Machine-learning estimates, not calculations

Within estimated hybrid DFT (HSE06), the Crᵢ–Ti_Ga pair in wurtzite GaN (space group P6₃mc, No. 186) is found to have a binding energy (positive if they attract) (Fermi level at mid-gap) of -0.21 eV.

Within ML-estimated hybrid DFT (HSE06), S on Si's site next to Y on Si's site in 4H-SiC (space group P63mc) is found to have a binding energy (positive if they attract) (S_Si(+2) + Y_Si(0) → S_Si–Y_Si(+2)) of 0.58 eV.

Within ML-hybrid DFT (HSE06), the Zr_Hf–Lu_Hf pair in HfO₂ (space group Pca2₁, No. 29) is found to have a binding energy (positive if they attract) (Lu_Hf(0) + Zr_Hf(0) → Lu_Hf–Zr_Hf(0)) of -0.01 eV.

A pair made of the vanadium interstitial and Hf substituting for Si in beta-Si₃N₄ was studied in surrogate hybrid DFT (HSE06), where its binding energy (positive if they attract) (Hf_Si(-1) + vanadium_i(-1) → Hf_Si–vanadium_i(-2)) equals 1.15 eV.

Within ML-estimated hybrid DFT (HSE06), the Clᵢ–La_Ga pair in CuAu-type In₀.₅Ga₀.₅As (an ordered alloy) is found to have a binding energy (positive if they attract) (La_Ga(0) + Cl_i(-1) → La_Ga–Cl_i(-1)) of 0.34 eV.

The Mg_In–Fe_In pair in bixbyite In₂O₃ (space group Ia-3, No. 206) was studied in ML-estimated hybrid DFT (HSE06), where its binding energy (positive if they attract) (Fermi level at the conduction band's bottom) equals -0.13 eV.

Nb on Al's site next to Sc on Al's site in wurtzite AlN (space group P63mc) was studied in surrogate hybrid DFT (HSE06), where its binding energy (positive if they attract) (Nb_Al(0) + Sc_Al(0) → Nb_Al–Sc_Al(0)) equals 0.31 eV.

Within surrogate hybrid DFT (HSE06), the Y_Hf–Sn_Hf pair in zircon-type HfSiO₄ is found to have a binding energy (positive if they attract) (Fermi level at mid-gap) of 0.02 eV.